Machine-learning estimates, not calculations

When MgO(110) (rock salt type) with a Tl(0001) overlayer is calculated with ML-estimated r²SCAN+rVV10 (remark: this method failed a lab check: a work of adhesion's change between two substrates), the work of interfacial separation per unit area is 0.92 J/m².
When tetragonal Co2B(110) deposited on monoclinic V2O5(001) is calculated with ML-estimated r²SCAN+rVV10 (remark: this method failed a lab check: work of separation), the interface separation energy is 2.13 J/m².